Estimates, from a fitted model

ML-estimated band gap [eV]:
K₂Cd₃Ge₂S₈: 2.9
Ge₀.₀₄Pb₀.₉₆Se₀.₉S₀.₁: 0.26
RbY(MnO3)2: 1.3
Zn₀.₉₅Hg₀.₀₅Te: 2.0
Ce₃.₄Pr₀.₆Se₃Cl₄ (Amm2, no. 38): 1.7
Cs₃InSe₃: 2.8
Cs14Fe6La2O25Si3: 2.9
Ba₃BeInSe₄Cl₃: 2.8
Hg₃Br₂O₂: 2.2
Cs₂Ag₂Se₄Ge: 2.3
K₂SeF₆: 4.8
In2HgSe2S2: 1.6
K2Al2O(AsO4)2 (P-1): 5.4
TlGaGe₃Se₈: 2.1
Zn₀.₉₇Mg₀.₀₃Te: 2.3
Sb₄Ru₂O₁₃: 1.3
SbPbNO₂ (I4/mmm, no. 139): 1.8
Al₀.₀₆Ga₁.₉₄Se₂O₇: 4.7
Na₃EuCd₀.₁C₂.₉O₉: 3.4
Nb₁₀Te₄₀I₃: 0.42
CsGdNb₂O₇: 3.6
AsGaCu₀.₉Ag₀.₁S₃.₅: 1.9
Ni₀.₉₈Nb₀.₀₂O: 3.7
CoO₂(SeN)₂: 2.5